These calculated values have been blurred a little, so none is exact

## beta-Ga2O3, Ca_Ga-Zn_Ga complex
approximate HSE06 results
remark: the host may rearrange around Ca_Ga–Zn_Ga(+1)
+1/0 charge-state transition energy above the VBM: 0.64 eV

## wurtzite GaN, P_N substitutional defect adjacent to Mg at a site normally held by Ga
approximate HSE06 results
remark: Mg_Ga–P_N can rearrange into a lower defect
pair binding energy at total charge -1: -0.22 eV

## 4H-SiC, phosphorus replacing a carbon atom next to substitutional phosphorus on the carbon sublattice
approximate HSE06 results
binding energy at E_F = the valence band's top: -0.44 eV

## quartz-type GeO2, Y_Ge-V_O pair
approximate HSE06 results
remark: a lower state of Y_Ge–v_O(+2) may be missing
transition level above valence band (+2/+1): 0.72 eV

## zinc-blende GaAs, single N atom replacing As directly beside the As monovacancy
approximate HSE06 results
remark: N_As–v_As(-3) can rearrange into a lower defect; N_As–v_As can rearrange into a lower defect; at or just beyond a band edge in HSE06
(-1/-3) level measured from the valence band maximum: 1.09 eV

## diamond, complex of the Be_C substitutional defect and a single N atom replacing C at nearest-neighbour separation
approximate HSE06 results
binding energy (positive if they attract) (between neutral defects): 5.72 eV

## Ge-I, Ge monovacancy paired with a single As atom replacing Ge at nearest-neighbour distance
approximate HSE06 results
E_B (neutral): 1.78 eV

## alpha-Al2O3 [R-3c], Si_Al-Ti_Al complex
approximate HSE06 results
remark: some electrons of Si_Al(-3) may be the host's own
binding energy (positive if they attract) (Si_Al(-3) + Ti_Al(-1) → Si_Al–Ti_Al(-4)): -0.16 eV

## monoclinic HfO2 [P21/c], 1NN complex of the Si-on-Hf substitution with substitutional Y on the Hf site
approximate HSE06 results
remark: some electrons of Si_Hf–Y_Hf(-2) may be the host's own; some electrons of Si_Hf–Y_Hf(-3) may be the host's own
ε(-2/-3) − E_V: 4.41 eV

## bixbyite In2O3, Zn on In's site next to interstitial F
approximate HSE06 results
remark: Zn_In–F_i(0) can rearrange into a lower defect; the host may rearrange around Zn_In–F_i(0); Zn_In–F_i can rearrange into a lower defect; F_i can rearrange into a lower defect
binding energy of the complex formed via Zn_In(0) + F_i(0) → Zn_In–F_i(0): 0.84 eV

## zinc-blende GaSb, N in interstitial configuration [-1]
approximate HSE06 results
remark: r2SCAN's barrier changed by -0.35 eV from the smaller supercell to the larger, so it may not be converged in the cell's size; The final single points moved r2SCAN's barrier by +0.31 eV, so it depends on the k-points, or on which electronic state a run finds
kinetic barrier to long-range diffusion (in all three dimensions): 1.45 eV

## bulk hexagonal BN, substitutional Si on the B site immediately neighbouring a single N vacancy
approximate HSE06 results
stabilization energy of the pair in Si_B(+1) + v_N(+1) → Si_B–v_N(+2): 0.56 eV

## ZrSiO4 [I41/amd], La on Zr's site next to P on Si's site
approximate HSE06 results
association energy for La_Zr(-1) + P_Si(+1) → La_Zr–P_Si(0): 0.51 eV

## α-quartz SiO2, P_Si-P_Si complex
approximate HSE06 results
remark: the host may rearrange around P_Si–P_Si(0); the host may rearrange around P_Si–P_Si(-2)
location of ε(0/-2) above the valence band edge: 6.57 eV

## crystalline InGaZnO4, with Ga and Zn ordered in rows, interstitial H next to interstitial H
approximate HSE06 results
stabilization energy of the pair in H_i(+1) + H_i(+1) → H_i–H_i(+2): -0.33 eV

## ZnO [P63mc], sodium hopping via vacancies, wurtzite, on Zn's site, paired with a vacancy of Zn, charge -3
approximate r2SCAN results
remark: The guest and the vacancy have formal charges of one sign, so they may repel, and be kept together only by the definition
migration energy (within the (0 0 1) plane): 1.43 eV